Throughout this document, values are a machine-learned model's estimates of what the named functional would produce, not calculations or measurements. Some random noise has been added.

For a film of W (110) on NbO (110) with an amount of B equivalent to 0.43 ML at the interface (remark: not checked against measurements), the ML-predicted r2SCAN impurity-modified work of separation is 3.8 J m⁻².
What does ML-predicted r2SCAN+rVV10 give for the relaxed separation work of a layer of Al<sub>3</sub>Sc (111) on a substrate of C49-structured TiSi<sub>2</sub> (001) with 1.3e15 atoms/cm² of Mg sandwiched between them (remark: this method has passed no lab check, and failed one on pairs that react)? 1.7 J m⁻².
Turning to W (110) in contact with TaN-terminated Ta<sub>2</sub>N (10-11) across an interface containing H at 2.8 atoms per nm² (remark: not checked against measurements), the ML-predicted r2SCAN relaxed work of adhesion amounts to 2.9 J m⁻².
The value we adopt for the ML-predicted r2SCAN+rVV10 relaxed work of separation (impurity left on the energetically preferred surface) of MgO (110) covered first with F at an areal density of 10.7 nm^-2 and then with K (110) (remark: this method failed a lab check: a work of adhesion's change between two substrates) is 1.2 J m⁻².
The ML-predicted r2SCAN+rVV10 functional places the impurity-modified work of separation for V (110) on PbF<sub>2</sub> (111) with 11.1 O atoms per square nanometre where the two meet (remark: this method failed a lab check: a work of adhesion's change between two substrates) at 1.0 J m⁻².
If ML-predicted r2SCAN is used for LaInO<sub>3</sub> (010) covered first with Cr impurities at 1.1e15 cm⁻² and then with Ag (111) (remark: not checked against measurements), the resulting separation energy per unit area (after relaxation, impurity kept on the side that minimizes the energy) is 1.6 J m⁻².
System: Pt (001) on Pd<sub>2</sub>Si (11-21) with H at an areal density of 7.5 nm^-2 between them (remark: this method has passed no lab check, and failed one on pairs that react); functional: ML-predicted r2SCAN+rVV10; relaxed interfacial work of separation: 2.98 J m⁻².
The entry for O-terminated PtCoO<sub>2</sub> (0001) coated with Pd (001), with C at a dose of 7.3e14 cm^-2 at the boundary (remark: this method has passed no lab check, and failed one on pairs that react) records the ML-predicted r2SCAN+rVV10 work of separation (relaxed separated slabs minus the joined interface, per unit area, with the impurity on its preferred side) as 1.68 J m⁻².
ML-predicted r2SCAN+rVV10 puts the relaxed work of separation for Sb (0001) bonded to corundum-structured Al<sub>2</sub>O<sub>3</sub> (0001) with F at a dose of 1.0e15 cm^-2 in between (remark: this method failed a lab check: a work of adhesion's change between two substrates) at 1.42 J m⁻².
The entry for PdCoO<sub>2</sub> (01-12) covered first with 3.5e14 C atoms per square centimetre and then with Fe (110) (remark: not checked against measurements) records the ML-predicted r2SCAN relaxed interfacial work of separation as 2.0 J m⁻².
The ML-predicted r2SCAN+rVV10 result for the work of separation (relaxed, with the impurity staying on whichever surface gives the lower energy) of the interface between Nb (110) and Ti-terminated Ti<sub>5</sub>Si<sub>3</sub> (0001) containing Cl impurities at 1.2e15 cm⁻² (remark: this method has passed no lab check, and failed one on pairs that react) is 1.84 J m⁻².
With the ML-predicted r2SCAN functional, the relaxed separation work (lower of the values for leaving the impurity on the film or on the substrate) for an interface holding 7.3 atoms of Cl per square nanometre between CuAu (101) and Ni<sub>2</sub>Si (210) (remark: not checked against measurements) works out to 0.6 J m⁻².
The ML-predicted r2SCAN number for the work of separation (relaxed, with the impurity staying on whichever surface gives the lower energy) of the Cr (110)-on-rock salt-structured TaN (110) interface carrying Cl impurities at 1.3e15 cm⁻² (remark: not checked against measurements) is about 2.58 J m⁻².
Applied to Pb (111) on V-terminated V<sub>2</sub>AlC (0001) with 9.6 C atoms per square nanometre between them (remark: not checked against measurements), ML-predicted r2SCAN gives the work of separation (relaxed separated slabs minus the joined interface, per unit area, with the impurity on its preferred side) as 1.1 J m⁻².
Method: ML-predicted r2SCAN; property: work of separation (relaxed separated slabs minus the joined interface, per unit area, with the impurity on its preferred side); structure: Co (0001) on WSi<sub>2</sub> (001) with Cr at an areal density of 8.1 nm^-2 between them (remark: not checked against measurements); value: 4.9 J m⁻².
Within ML-predicted r2SCAN+rVV10, the relaxed adhesion energy (work per area to split the interface, minimized over which surface keeps the impurity) for an overlayer of Rh (111) on LiNbO<sub>3</sub> (11-20) with 1.2e15 atoms/cm² of N at the buried interface (remark: this method failed a lab check: a work of adhesion's change between two substrates) comes to 0.3 J m⁻².
When CuAu (101) in contact with LaAlO<sub>3</sub> (10-10) across an interface containing N at a coverage of 0.12 ML (remark: this method failed a lab check: a work of adhesion's change between two substrates) is treated with ML-predicted r2SCAN+rVV10, the interfacial work of separation (both surfaces relaxed, impurity retained by the one that binds it more strongly) is 0.9 J m⁻².
